Estimated by a model fitted to DFT

[estimated r²SCAN] aluminum (Fm-3m), vacancy-mediated P diffusion on the Al sublattice, fcc: migration barrier = 0.9 eV
[ML-predicted HSE] wurtzite gallium(III) nitride, Ta–Re defect pair (Ta(Ga)–Re(Ga)) (remark: shallow levels aren't counted): transition level above valence band (+5/+4) = 0.02 eV
[ML-predicted HSE] GaAs (F-43m), S migration by the interstitial mechanism, zinc-blende, charge +1: migration barrier = 1 eV
[ML-predicted HSE] rutile germania (P4_2/mnm), Mo–Be defect pair (Mo(Ge)–Be(Ge)): binding energy (positive if they attract) (Fermi level at the valence band's top) = 0.31 eV
[ML-estimated HSE] diamond (carbon), Y–Ge defect pair (Y(C)–Ge(C)): binding energy (positive if they attract) (Fermi level at the conduction band's bottom) = -1.63 eV
[surrogate r²SCAN] zirconium orthosilicate (I4_1/amd), migration of the Hf interstitial, zircon-type, +2 charge state: migration barrier = 0.47 eV
[ML-HSE] monoclinic hafnia (P2_1/c), Cu–Nb defect pair (Cu(i)–Nb(Hf)) (remark: shallow levels aren't counted): transition level below conduction band (0/-2) = 0.56 eV
[surrogate r²SCAN] rhodium metal (Fm-3m), vacancy-mediated Re diffusion on the Rh sublattice, fcc: migration barrier = 2.01 eV
[estimated HSE] α-aluminum oxide (R-3c), S–N defect pair (S(O)–N(O)): binding energy (positive if they attract) (N_O(0) + S_O(0) → N_O–S_O(0)) = 0.42 eV
[ML-estimated HSE] m-zirconium dioxide, Mn–Re defect pair (Mn(i)–Re(Zr)): binding energy (positive if they attract) (Re_Zr(+2) + Mn_i(+1) → Re_Zr–Mn_i(+3)) = 0.17 eV
[ML-estimated HSE] cubic Y2O3 (Ia-3), B on Y's site next to interstitial vanadium (V, which isn't a vacancy): binding energy (positive if they attract) (B_Y(0) + vanadium_i(+1) → B_Y–vanadium_i(+1)) = 1.47 eV
[estimated r²SCAN] silicon carbide (F-43m), vacancy-mediated Re diffusion on the Si sublattice, 3C, +1 charge state: migration barrier = 5.67 eV